crystal; method; remark; formation energy [eV/atom]
melt-quenched amorphous Sn0.22Ge0.39Te0.26Se0.13; ML-r²SCAN+rVV10; a learned potential made the glass; -0.03